Machine-learning estimates, not calculations

P6/mmm LaGa2(10-12) on I-42d CuPN2(101) / surrogate r²SCAN+rVV10 (remark: this method failed a lab check: work of separation) / work of separation: 3.27 J/m²
SmRh (100)/Sr₃SiO (100) stack / surrogate r²SCAN+rVV10 (remark: this method failed a lab check: work of separation) / work of separation: 1.82 J/m²
Bi (0001)/Ti-terminated Ti₂SnC (0001) interface / surrogate r²SCAN+rVV10 (remark: this method has passed no lab check, and failed one on pairs that react) / work of separation: 1.83 J/m²
RuAl (110)/CaO (110) interface / surrogate r²SCAN+rVV10 (remark: this method failed a lab check: a work of adhesion's change between two substrates) / work of separation: 1.62 J/m²
Sn (100)/N-terminated Ti₃AlN (111) interface / surrogate r²SCAN+rVV10 (remark: this method has passed no lab check, and failed one on pairs that react) / work of separation: 1.55 J/m²
TiH₂ (101)/Ba₃SnO (100) stack / surrogate r²SCAN+rVV10 / work of separation: 1.15 J/m²
Immm Ti3B4(001) on Pnma PdGe(101) / surrogate r²SCAN+rVV10 / work of separation: 3.24 J/m²
Ca₄As₂O (001)/NiF₂ (110) stack / surrogate r²SCAN+rVV10 / work of separation: 0.78 J/m²
PrMg (110)/K₂Te (110) stack / surrogate r²SCAN+rVV10 (remark: this method failed a lab check: work of separation) / work of separation: 0.61 J/m²
MgPd (111)/PtSe₂ (0001) stack / surrogate r²SCAN+rVV10 / work of separation: 1.3 J/m²
Au(111) on TiO2(001) (anatase structure) / surrogate r²SCAN+rVV10 (remark: this method failed a lab check: a work of adhesion's change between two substrates) / work of separation: 0.64 J/m²
Hf₃Te₂ (001)/rhombohedral Al₂O₃ (11-23) stack / surrogate r²SCAN+rVV10 (remark: this method failed a lab check: work of separation) / work of separation: 0.51 J/m²
P63/mmc Ta2AlC(0001) on P63mc GaN(0001)B / surrogate r²SCAN+rVV10 (remark: this method failed a lab check: work of separation) / work of separation: 4.27 J/m²
NdHg (110)/AgAlS₂ (110) stack / surrogate r²SCAN+rVV10 (remark: this method failed a lab check: work of separation) / work of separation: 1.43 J/m²
Pt₃Sn (111)/BaF₂ (111) interface / surrogate r²SCAN+rVV10 (remark: this method failed a lab check: a work of adhesion's change between two substrates) / work of separation: 0.51 J/m²
GaAs (110)/SrHfO₃ (001) stack / surrogate r²SCAN+rVV10 / work of separation: 1.35 J/m²